Properties predicted by machine learning for materials that may not exist (not first-principles results).

Crystal, Space group, Method, Estimated band gap [eV]
Li3O2F, P63/mmc, ML-HSE06 hybrid DFT, 4.8
InU3O10, P-1, ML-HSE06 hybrid DFT, 2.9
Sn2As3H, Cc, ML-HSE06 hybrid DFT, 0.7
AlNaSi2O6, C2/c, ML-GW (G₀W₀@r2SCAN), 9.1
NbSn2MnO8, Cmmm, ML-HSE06 hybrid DFT, 2.5
Li2S, Pnma, ML-HSE06 hybrid DFT, 4.8
Pt5La5Li2K3O15, P-1, ML-HSE06 hybrid DFT, 2.5
Ni7CaO14, P4/mbm, ML-HSE06 hybrid DFT, 1.2
Pu2PaLi3S6, C2/m, ML-HSE06 hybrid DFT, 0.0
Rb3Sb (trirubidium antimonide), P63/mmc, ML-HSE06+D3, 0.6
YMgNpO6, P-31c, ML-HSE06 hybrid DFT, 2.9
C14H13IN2OS, P-1, ML-HSE06 hybrid DFT, 3.5